# Learned estimates of DFT results for known or invented materials

compound	symmetry	case	functional	remark	result
rhombohedral intermetallic La6CrRhIr2	R3, #146	-	ML-r2SCAN	-	single-crystal elastic constant C11 71 GPa
Pd8Zn2Sb	C2/m	-	ML-r2SCAN	-	density of electronic states at εF 0.386 per eV per atom
SrBi2PdO6	R3	-	ML-r2SCAN	-	shear wave velocity 1.59 km s⁻¹
trigonal Pd6CuIn9Nb36Zr2	P3m1, #156	-	ML-r2SCAN	probably metallic, and in good metals electrons carry most of the heat	minimal lattice thermal conductivity (k_min) 0.814 W/m-K
orthorhombic SnAgCaRbSe4	I222, #23	T/K = 300	ML-r2SCAN+rVV10	-	lattice thermal conductivity 0.48 W/m-K
monoclinic strontium erbium chloride Sr2ErCl7	P21/c, #14	(001) surface	ML-r2SCAN+rVV10	-	direction-averaged surface stress (tensile positive) 0.49 N/m
rhombohedral copper hafnium nitride CuHf4N3	R-3m, #166	-	ML-r2SCAN	-	interband ε2 at 1 eV 49.0
orthorhombic intermetallic SrGa3Sn2	Cmmm, #65	-	ML-r2SCAN	-	imaginary part of the dielectric function at 633 nm 27.7